Approximate values from a learned model for known or invented materials:

[ML-r2SCAN meta-GGA] a-Al2O3 covered by Lu3Zr (remark: a learned potential made the glass): ideal work of separation with unrelaxed surfaces = 4.23 J/m²
[ML-r2SCAN meta-GGA] a-HfO2 covered by crystalline Cr3AlN4, with 4.5 interfacial O atoms per nm² (remark: a learned potential made the glass): ideal work of separation with unrelaxed surfaces = 3.95 J/m²
[ML-r2SCAN meta-GGA] a-Al2O3 covered by Co3W, with 4.5 interfacial O atoms per nm² (remark: a learned potential made the glass): ideal work of separation with unrelaxed surfaces = 2.05 J/m²
[ML-r2SCAN meta-GGA] Re3Tc on amorphous SiO2 (remark: a learned potential made the glass): ideal work of separation with unrelaxed surfaces = 1.46 J/m²
[ML-r2SCAN meta-GGA] a-HfO2 covered by crystalline cobalt, with 4.5 interfacial O atoms per nm² (remark: a learned potential made the glass): ideal work of separation with unrelaxed surfaces = 2.30 J/m²
[ML-r2SCAN meta-GGA] a-ZrO2 covered by crystalline Hf3TaN4 (remark: a learned potential made the glass): ideal work of separation with unrelaxed surfaces = 1.61 J/m²
[ML-r2SCAN meta-GGA] a-HfSiO4 covered by crystalline Al3Mo (remark: a learned potential made the glass): ideal work of separation with unrelaxed surfaces = 1.15 J/m²
[ML-r2SCAN meta-GGA] a-Al2O3 covered by Cd3Bi (remark: a learned potential made the glass): ideal work of separation with unrelaxed surfaces = 0.45 J/m²
[ML-r2SCAN meta-GGA] a-Al2O3 covered by crystalline AgLu, with 2 interfacial O atoms per nm² (remark: a learned potential made the glass): ideal work of separation with unrelaxed surfaces = 3.65 J/m²
[ML-r2SCAN meta-GGA] a-ZrO2 covered by largely disordered La3Ir (remark: a learned potential made the glass): ideal work of separation with unrelaxed surfaces = 4.13 J/m²
[ML-r2SCAN meta-GGA] a-HfO2 covered by Pt3Au (remark: a learned potential made the glass): ideal work of separation with unrelaxed surfaces = 1.22 J/m²
[ML-r2SCAN meta-GGA] a-Al2O3 covered by Zr3Ru (remark: a learned potential made the glass): ideal work of separation with unrelaxed surfaces = 3.35 J/m²